# ML estimates for real and hypothetical materials (not calculations)

CaSeO₄ (space group I4₁/a), calcium-site neodymium by ML-r²SCAN with HSE06 band edges (remark: further charges may be stable; 4f levels left out) => (+/0) level relative to the valence band maximum 4.34 eV
ordered Mg₁.₈₇₅Zn₀.₁₂₅C (space group F4̄3m), carbon-site germanium by ML-HSE06 (remark: further charges may be stable) => (+/0) level relative to the valence band maximum 0.28 eV
MgSnP₂ (space group I4̄2d), hydrogen interstitial defect by ML-HSE06 (remark: further charges may be stable) => (+/0) level relative to the valence band maximum 1.59 eV
MnIr₂Pt₂AuS₈ (space group P4₂nm), sulfur-site fluorine by ML-HSE06 (remark: further charges may be stable) => (+/0) level relative to the valence band maximum 0.68 eV
InAlTe3 (space group Cc), Br on Te's site by ML-r²SCAN+rVV10 with HSE06 band edges (remark: further charges may be stable) => (+/0) level relative to the valence band maximum 1.21 eV
CaB2O4 (space group P21), Ca vacancy by ML-r²SCAN with HSE06 band edges (remark: further charges may be stable) => (+/0) level relative to the valence band maximum 0.84 eV
Sr3Ga2O6 (space group I4/mmm), La on Sr's site by ML-r²SCAN with HSE06 band edges (remark: further charges may be stable) => (+/0) level relative to the valence band maximum 2.85 eV
NbS₃ (space group P1̄), sulfur-site fluorine by ML-r²SCAN+rVV10 with HSE06 band edges (remark: further charges may be stable) => (+/0) level relative to the valence band maximum 0.36 eV
Ca₂BiVO₆ (space group Cmc2₁), calcium-site cerium by ML-r²SCAN with HSE06 band edges (remark: further charges may be stable) => (+/0) level relative to the valence band maximum 3.42 eV
C₁₇H₁₅NO₄ (space group P1), nitrogen-site sulfur by ML-HSE06 (remark: further charges may be stable) => (+/0) level relative to the valence band maximum 1.51 eV
LaSb₇Te₁₂ (space group C2/m), tellurium-on-antimony antisite by ML-r²SCAN+rVV10 with HSE06 band edges (remark: further charges may be stable) => (+/0) level relative to the valence band maximum 0.39 eV
Li4TaSb3O12 (space group R3), O vacancy by ML-DD-RSH-CAM (remark: further charges may be stable) => (+/0) level relative to the valence band maximum 4.12 eV
Rb2AgNbS4 (space group Fddd), interstitial H by ML-r²SCAN+rVV10 with HSE06 band edges (remark: further charges may be stable) => (+/0) level relative to the valence band maximum 1.76 eV
BaYCuTe3 (space group Cmcm), La on Ba's site by ML-HSE06 (remark: further charges may be stable) => (+/0) level relative to the valence band maximum 1.12 eV
ordered CuAl₀.₅Ga₀.₅O₂ (space group P3̄m1), vacant oxygen site by ML-HSE06 (remark: further charges may be stable) => (+/0) level relative to the valence band maximum 0.73 eV
Cu2HgSiSe4 (space group Pmn21), Cr on Cu's site by ML-HSE06 (remark: further charges may be stable) => (+/0) level relative to the valence band maximum 0.75 eV
AgMgGaSe3 (space group Cm), V on Mg's site by ML-DD-RSH-CAM (remark: further charges may be stable) => (+/0) level relative to the valence band maximum 0.56 eV
SrCa₅O₆ (space group C2/m), calcium-site gadolinium by ML-r²SCAN with HSE06 band edges (remark: further charges may be stable; 4f levels left out) => (+/0) level relative to the valence band maximum 5.19 eV
CrO₃ (space group Ama2), chromium-site arsenic by ML-r²SCAN+rVV10 with HSE06 band edges (remark: further charges may be stable) => (+/0) level relative to the valence band maximum 1.60 eV
CsPaWO₆ (space group Imma), cesium-on-tungsten antisite by ML-r²SCAN with HSE06 band edges (remark: further charges may be stable) => (+/0) level relative to the valence band maximum 1.09 eV
Ge₂SnAs₃ (space group C2/m), vacant arsenic site by ML-HSE06 (remark: further charges may be stable) => (+/0) level relative to the valence band maximum 0.05 eV
Ag₂SeO₃ (space group P2₁/c), oxygen-site fluorine by ML-r²SCAN with HSE06 band edges (remark: further charges may be stable) => (+/0) level relative to the valence band maximum 1.91 eV
ordered KIn₀.₇₅Al₀.₂₅P (space group Pm), potassium-on-phosphorus antisite by ML-HSE06 (remark: further charges may be stable) => (+/0) level relative to the valence band maximum 0.46 eV
CoF₃ (space group P3̄c1), vacant fluorine site by ML-HSE06 (remark: further charges may be stable) => (+/0) level relative to the valence band maximum 2.47 eV
ZrO2 (space group P42/nmc), interstitial H by ML-HSE06 (remark: further charges may be stable) => (+/0) level relative to the valence band maximum 4.39 eV
Ag₂CdSnSePo₃ (space group Cm), silver-site strontium by ML-HSE06 (remark: further charges may be stable) => (+/0) level relative to the valence band maximum 0.16 eV
Be₂Te₃O₈ (space group C2/c), tellurium-site thulium by ML-HSE06 (remark: further charges may be stable; 4f levels left out) => (+/0) level relative to the valence band maximum 1.15 eV
CsSr₄YAs₄ (space group P6₃/mmc), interstitial yttrium by ML-DD-RSH-CAM (remark: further charges may be stable) => (+/0) level relative to the valence band maximum 1.49 eV
AlS (space group R3m), interstitial sulfur by ML-r²SCAN with HSE06 band edges (remark: further charges may be stable) => (+/0) level relative to the valence band maximum 0.37 eV
AlBi₁₂B₃O₂₄ (space group P4/mmm), bismuth-on-aluminum antisite by ML-r²SCAN with HSE06 band edges (remark: further charges may be stable) => (+/0) level relative to the valence band maximum 1.04 eV
Al₇GaAsN₉ (space group Ima2), aluminum-on-nitrogen antisite by ML-r²SCAN with HSE06 band edges (remark: further charges may be stable) => (+/0) level relative to the valence band maximum 2.13 eV
PtO₂ (space group Pnnm), oxygen-site fluorine by ML-HSE06 (remark: further charges may be stable) => (+/0) level relative to the valence band maximum 1.38 eV